Surrogate-model predictions

1. InGaZnO4 (P2/m), Na on Ga's site next to W on In's site, an ordered alloy: ML-estimated HSE06 hybrid DFT (remark: shallow levels aren't counted) transition level above valence band (+1/0) 2.65 eV
2. B1 magnesium monoxide, C–Sc defect pair (CO–ScMg): estimated HSE06 hybrid DFT (remark: shallow levels aren't counted) transition level above valence band (+5/+3) 1.15 eV
3. 4H-carborundum, Se–vacancy defect pair (SeC–VSi): ML-estimated HSE06 hybrid DFT binding energy (positive if they attract) (between neutral defects) 6.27 eV
4. zirconium(IV) silicate (I4$_1$/amd), Al–Cu defect pair (AlZr–CuZr): ML-estimated HSE06 hybrid DFT binding energy (positive if they attract) (Al_Zr(-1) + Cu_Zr(-2) → Al_Zr–Cu_Zr(-3)) -0.17 eV
5. zinc-blende boron monoarsenide, Ge hopping between interstitial positions, doubly positive: surrogate HSE06 hybrid DFT migration barrier 1.99 eV
6. beta-gallium sesquioxide, C–Cl defect pair (CGa–ClO): ML-estimated HSE06 hybrid DFT binding energy (positive if they attract) (C_Ga(+1) + Cl_O(+1) → C_Ga–Cl_O(+2)) 0.4 eV
7. hexagonal germanium(IV) oxide, Nb–vacancy defect pair (NbGe–VGe): surrogate HSE06 hybrid DFT binding energy (positive if they attract) (Nb_Ge(+1) + v_Ge(-2) → Nb_Ge–v_Ge(-1)) 3.04 eV
8. θ-aluminum(III) oxide, Mn hopping between interstitial positions, singly positive: ML-estimated r2SCAN meta-GGA migration barrier 0.38 eV